Surrogate-model predictions for materials that may not exist

Fm-3m SrO(100) on Cm AlGa3N4(010) [wurtzite (11-20)]
functional: ML-r2SCAN+rVV10
remark: this method failed a lab check
work of separation per unit area: 1.26 J m⁻²

tetragonal WSi2(101) on a rhombohedral RbLuSe2(0001) substrate
functional: ML-r2SCAN+rVV10
remark: this method failed a lab check
work of separation per unit area: 0.39 J m⁻²

P-3m1 PtSe2(0001) on I41/amd Mo2N(001)
functional: ML-r2SCAN+rVV10
remark: this method failed a lab check
work of separation per unit area: 1.61 J m⁻²

tetragonal HfSiS(001) on a cubic BaSnO3(100) substrate
functional: ML-r2SCAN+rVV10
remark: this method failed a lab check
work of separation per unit area: 0.63 J m⁻²

orthorhombic CaCl2(100) on an orthorhombic Ta3N5(001) substrate
functional: ML-r2SCAN+rVV10
remark: this method failed a lab check
work of separation per unit area: 0.64 J m⁻²

cubic Pd3Sn(100) on a cubic AlAs(110) substrate
functional: ML-r2SCAN+rVV10
remark: this method failed a lab check
work of separation per unit area: 2.42 J m⁻²

InSe(0001) [P-6m2] on a tetragonal PtS(110) substrate
functional: ML-r2SCAN+rVV10
remark: this method failed a lab check
work of separation per unit area: 0.43 J m⁻²

cubic MgPd(100) on an orthorhombic Na3AgO2(110) substrate
functional: ML-r2SCAN+rVV10
remark: this method failed a lab check
work of separation per unit area: 1.53 J m⁻²

cubic In2O3(100) on a rhombohedral ZnSnF6(01-12) substrate
functional: ML-r2SCAN+rVV10
remark: this method failed a lab check
work of separation per unit area: 1.10 J m⁻²

SiC(110) [F-43m] on a hexagonal Mg(0001) substrate
functional: ML-r2SCAN+rVV10
remark: this method failed a lab check
work of separation per unit area: 2.33 J m⁻²

rhombohedral RbLaO2(0001) on a hexagonal AlN(11-20) substrate, coincidence cell 4
functional: ML-r2SCAN+rVV10
remark: this method failed a lab check
work of separation per unit area: 0.20 J m⁻²

hexagonal Al5C3N(0001) on a monoclinic Te2O5(10-1) substrate
functional: ML-r2SCAN+rVV10
remark: this method failed a lab check
work of separation per unit area: 1.41 J m⁻²

trigonal Co2AlSi2(0001) on a TiO2(101) [I4_1/amd] substrate
functional: ML-r2SCAN+rVV10
remark: this method failed a lab check
work of separation per unit area: 1.06 J m⁻²

P-31m Ta2N(11-2-1) on Pmc21 ScAlN2(110) [wurtzite (10-10)], fit 2
functional: ML-r2SCAN+rVV10
remark: this method failed a lab check
work of separation per unit area: 2.86 J m⁻²

tetragonal CsAgO(100) on a trigonal SnSe2(0001) substrate
functional: ML-r2SCAN+rVV10
remark: this method failed a lab check
work of separation per unit area: 0.33 J m⁻²

P6/mmm NbB2(10-11) on Fm-3m La(100)
functional: ML-r2SCAN+rVV10
remark: this method failed a lab check
work of separation per unit area: 2.59 J m⁻²